Within ML-r2SCAN, quasi-harmonic to first order, BaLaSiN3 (Cmce) is found to have a mean linear thermal expansion at 300 K by r2SCAN of 9.5 10⁻⁶/K. Within ML-r²SCAN, CuW3Al2 (P4/mmm) is found to have an energy of formation of -0.01 eV per atom. Within ML-r²SCAN, amorphous Ge16In17Se57Te10 (remark: a learned potential made the glass) is found to have a static dielectric constant of 14.3. Within ML-r2SCANh, In3AsP2 (Cc) is found to have a predicted band gap of 1.18 eV. RbAl2AgCl8 (R-3c) was studied in ML-r2SCAN+rVV10, where its mean electron mass equals 0.46 electron masses. Within ML-HSEsol, MgZn3Si4P8 (P1) (remark: without LO-TO splitting) is found to have a top optical phonon of 503 cm⁻¹. amorphous La0.86Sc0.14O1.5 was studied in ML-r2SCAN with HSE06's shift (remark: a learned potential made the glass; this method failed a lab check), where its predicted Tauc gap equals 4.95 eV. The (10-12) surface of Ba3HfTi2O9 (P-3m1) (from the bulk band edges) was studied in ML-HSE, where its ionization potential equals 6.82 eV.